a-SiO2-B2O3-CaO-La2O3 (15.2 mol% B2O3, 13.4 mol% CaO and 6.7 mol% La2O3, balance SiO2); ML-r2SCAN meta-GGA (remark: a learned potential made the glass); static dielectric constant 6.7
amorphous Y2O3-doped HfO2 (9.9 mol% Y2O3); ML-r2SCAN meta-GGA (remark: a learned potential made the glass); static dielectric constant 19
amorphous Ti67La21Si12 oxide; ML-r2SCAN meta-GGA (remark: a learned potential made the glass); static dielectric constant 24
a-In2O3-SnO2-ZrO2-WO3 (26.8 mol% ZrO2, 22 mol% In2O3 and 14.6 mol% WO3, balance SnO2); ML-r2SCAN meta-GGA (remark: a learned potential made the glass); static dielectric constant 17
a-ZnO-WO3-SiO2 (23 mol% WO3 and 23 mol% SiO2, balance ZnO); ML-r2SCAN meta-GGA (remark: a learned potential made the glass); static dielectric constant 10
amorphous P2O5-doped SiO2 (22.7 mol% P2O5); ML-r2SCAN meta-GGA (remark: a learned potential made the glass); static dielectric constant 4.2
a-Al0.65Si0.35O1.1N0.39; ML-r2SCAN meta-GGA (remark: a learned potential made the glass); static dielectric constant 8
a-Al0.51La0.26Ba0.23O0.81N0.38; ML-r2SCAN meta-GGA (remark: a learned potential made the glass); static dielectric constant 16